an ML model of the study of adsorption in HSE06+D4 (starting from r2SCAN's structures) gives the (110) surface of Nb2VRh [Ama2] an energy change on hydrogen adsorption using the HSE06 hybrid functional with Grimme's D4 dispersion of -1.18 eV.